barium copper silver antimonide Ba2CuAgSb2 (P-6m2)
functional: ML-r2SCAN+rVV10
valence-band hole effective mass: 0.19 m_0

Y2TeSe2 (P-3m1)
functional: ML-r2SCAN+rVV10
valence-band hole effective mass: 0.5 m_0

SiTeO4 (P21/m)
functional: ML-r2SCAN
valence-band hole effective mass: 2.1 m_0

actinium lanthanum bismuth selenide Ac2La3Bi3Se9 (R3c)
functional: ML-r2SCAN+rVV10
valence-band hole effective mass: 0.9 m_0

TlZrTe2F (P21/m)
functional: ML-r2SCAN
valence-band hole effective mass: 0.4 m_0

francium rubidium bromide FrRb4Br5 (Immm)
functional: ML-r2SCAN+rVV10
valence-band hole effective mass: 2.8 m_0

sodium thallium manganese oxide Na2TlMnO4 (P2/m)
functional: ML-r2SCAN+U
valence-band hole effective mass: 2.6 m_0

cadmium magnesium neptunium oxide CdMgNpO6 (P42nm)
functional: ML-r2SCAN+U
valence-band hole effective mass: 7 m_0

potassium iridium fluoride K3IrF7 (Cm)
functional: ML-r2SCAN
valence-band hole effective mass: 20 m_0

Na2SrAgBiF8 (P3)
functional: ML-r2SCAN
valence-band hole effective mass: 19 m_0

C15H18ClNO4S (P21)
functional: ML-r2SCAN+rVV10
valence-band hole effective mass: 13 m_0

Cs3RbCd2H8 (P-3m1)
functional: ML-r2SCAN
valence-band hole effective mass: 1.5 m_0

Rb2AcPuSe4 (P2/m)
functional: ML-r2SCAN+rVV10
valence-band hole effective mass: 1.6 m_0

Cs2PdCl2Br4 (C2/m)
functional: ML-r2SCAN
valence-band hole effective mass: 1.9 m_0

BaCu2P2Se6 (P-1)
functional: ML-r2SCAN
valence-band hole effective mass: 1.5 m_0

magnesium yttrium telluride MgY2Te4 (Pnma)
functional: ML-r2SCAN+rVV10
valence-band hole effective mass: 0.6 m_0